# Learned estimates of DFT results for materials that may not exist (not calculations)

[ML-r²SCAN with HSE06's shift] non-crystalline B–Zr–Ga–O–N (17.4 at.% B, 11.8 at.% Zr, 10.3 at.% Ga, 51.5 at.% O and 9.1 at.% N) (remark: a learned potential made the glass; this method failed a lab check): predicted Tauc gap = 4.44 eV
[ML-r²SCAN with HSE06's shift] non-crystalline Ti–Sr–Mg–O–N (28.6 at.% Ti, 4.4 at.% Sr, 3.7 at.% Mg, 59.5 at.% O and 3.8 at.% N) (remark: a learned potential made the glass; this method failed a lab check): predicted Tauc gap = 3.86 eV
[ML-r²SCAN with HSE06's shift] non-crystalline Hf–P–Mg–O–N (27.7 at.% Hf, 5.8 at.% P, 5.5 at.% Mg, 32.4 at.% O and 28.7 at.% N) (remark: a learned potential made the glass; this method failed a lab check): predicted Tauc gap = 3.54 eV
[ML-r²SCAN with HSE06's shift] amorphous Te46Se34Sn20 oxide (remark: a learned potential made the glass; this method failed a lab check): predicted Tauc gap = 3.68 eV
[ML-r²SCAN with HSE06's shift] non-crystalline BiSb (atomic ratio Bi:Sb = 9:91) (remark: a learned potential made the glass; this method failed a lab check): predicted Tauc gap = 0.42 eV
[ML-r²SCAN with HSE06's shift] non-crystalline Ta–Na–O (25.3 at.% Ta, 7.6 at.% Na and 67.1 at.% O) (remark: a learned potential made the glass; this method failed a lab check): predicted Tauc gap = 4.68 eV
[ML-r²SCAN with HSE06's shift] non-crystalline GaAsTe (atomic ratio Ga:As:Te = 4:29:67) (remark: a learned potential made the glass; this method failed a lab check): predicted Tauc gap = 0.67 eV
[ML-r²SCAN with HSE06's shift] non-crystalline TaSiSe (atomic ratio Ta:Si:Se = 37:46:17) (remark: a learned potential made the glass; this method failed a lab check): predicted Tauc gap = 2.31 eV
[ML-r²SCAN with HSE06's shift] non-crystalline AsTeSe (atomic ratio As:Te:Se = 4:75:21) (remark: a learned potential made the glass; this method failed a lab check): predicted Tauc gap = 0.57 eV
[ML-r²SCAN with HSE06's shift] non-crystalline La–Zr–O–N (40.6 at.% La, 4 at.% Zr, 28.2 at.% O and 27.1 at.% N) (remark: a learned potential made the glass; this method failed a lab check): predicted Tauc gap = 2.68 eV
[ML-r²SCAN with HSE06's shift] amorphous Al33Ta30Fe20La17 oxide (remark: a learned potential made the glass; this method failed a lab check): predicted Tauc gap = 4.57 eV
[ML-r²SCAN with HSE06's shift] non-crystalline La–Si–Ti–O (21 at.% La, 13.6 at.% Si, 2.2 at.% Ti and 63.2 at.% O) (remark: a learned potential made the glass; this method failed a lab check): predicted Tauc gap = 5.07 eV
[ML-r²SCAN with HSE06's shift] amorphous Ga12Ag6Te64As18 (remark: a learned potential made the glass; this method failed a lab check): predicted Tauc gap = 0.54 eV
[ML-r²SCAN with HSE06's shift] non-crystalline Ba–B–O (24.7 at.% Ba, 20.2 at.% B and 55.1 at.% O) (remark: a learned potential made the glass; this method failed a lab check): predicted Tauc gap = 5.25 eV
[ML-r²SCAN with HSE06's shift] non-crystalline Sn–P–O (26.5 at.% Sn, 5.8 at.% P and 67.6 at.% O) (remark: a learned potential made the glass; this method failed a lab check): predicted Tauc gap = 2.69 eV
[ML-r²SCAN with HSE06's shift] non-crystalline Si–Y–B–O (16.2 at.% Si, 11.8 at.% Y, 8.8 at.% B and 63.2 at.% O) (remark: a learned potential made the glass; this method failed a lab check): predicted Tauc gap = 6.57 eV
[ML-r²SCAN with HSE06's shift] non-crystalline Hf–La–Al–Ti–O (14.2 at.% Hf, 12.4 at.% La, 5.8 at.% Al, 4 at.% Ti and 63.6 at.% O) (remark: a learned potential made the glass; this method failed a lab check): predicted Tauc gap = 4.62 eV
[ML-r²SCAN with HSE06's shift] non-crystalline GeSiTeS (atomic ratio Ge:Si:Te:S = 15:16:26:43) (remark: a learned potential made the glass; this method failed a lab check): predicted Tauc gap = 1.11 eV
[ML-r²SCAN with HSE06's shift] non-crystalline B–Si–O (29 at.% B, 9.2 at.% Si and 61.8 at.% O) (remark: a learned potential made the glass; this method failed a lab check): predicted Tauc gap = 8.05 eV
[ML-r²SCAN with HSE06's shift] non-crystalline Hf–K–Mg–La–O (27.2 at.% Hf, 4 at.% K, 2.9 at.% Mg, 2.6 at.% La and 63.2 at.% O) (remark: a learned potential made the glass; this method failed a lab check): predicted Tauc gap = 5.53 eV
[ML-r²SCAN with HSE06's shift] non-crystalline AlGeAs (atomic ratio Al:Ge:As = 47:15:38) (remark: a learned potential made the glass; this method failed a lab check): predicted Tauc gap = 1.67 eV
[ML-r²SCAN with HSE06's shift] non-crystalline InPSeS (atomic ratio In:P:Se:S = 13:12:36:39) (remark: a learned potential made the glass; this method failed a lab check): predicted Tauc gap = 1.92 eV
[ML-r²SCAN with HSE06's shift] non-crystalline SiAsTeSe (atomic ratio Si:As:Te:Se = 16:4:33:47) (remark: a learned potential made the glass; this method failed a lab check): predicted Tauc gap = 1.07 eV
[ML-r²SCAN with HSE06's shift] amorphous Al44Co37Ca19 oxynitride with 20% N (remark: a learned potential made the glass; this method failed a lab check): predicted Tauc gap = 3.87 eV
[ML-r²SCAN with HSE06's shift] non-crystalline Si–Zn–Ga–O (22.2 at.% Si, 10.2 at.% Zn, 5.3 at.% Ga and 62.4 at.% O) (remark: a learned potential made the glass; this method failed a lab check): predicted Tauc gap = 4.55 eV
[ML-r²SCAN with HSE06's shift] non-crystalline AsSe (atomic ratio As:Se = 8:92) (remark: a learned potential made the glass; this method failed a lab check): predicted Tauc gap = 1.47 eV
[ML-r²SCAN with HSE06's shift] non-crystalline Al–Hf–O–N (25.2 at.% Al, 14.8 at.% Hf, 45 at.% O and 15 at.% N) (remark: a learned potential made the glass; this method failed a lab check): predicted Tauc gap = 4.31 eV
[ML-r²SCAN with HSE06's shift] non-crystalline TaTe (atomic ratio Ta:Te = 33:67) (remark: a learned potential made the glass; this method failed a lab check): predicted Tauc gap = 1.39 eV
[ML-r²SCAN with HSE06's shift] non-crystalline Al–Si–Ta–Bi–O (22.9 at.% Al, 7.8 at.% Si, 3.7 at.% Ta, 2.6 at.% Bi and 63 at.% O) (remark: a learned potential made the glass; this method failed a lab check): predicted Tauc gap = 4.97 eV
[ML-r²SCAN with HSE06's shift] non-crystalline LaGeSe (atomic ratio La:Ge:Se = 1:14:85) (remark: a learned potential made the glass; this method failed a lab check): predicted Tauc gap = 1.62 eV
[ML-r²SCAN with HSE06's shift] non-crystalline Hf–Ta–Te–Y–O (14.7 at.% Hf, 9.6 at.% Ta, 5.8 at.% Te, 1.9 at.% Y and 67.9 at.% O) (remark: a learned potential made the glass; this method failed a lab check): predicted Tauc gap = 4.41 eV
[ML-r²SCAN with HSE06's shift] non-crystalline GaSb2S (remark: a learned potential made the glass; this method failed a lab check): predicted Tauc gap = 0.42 eV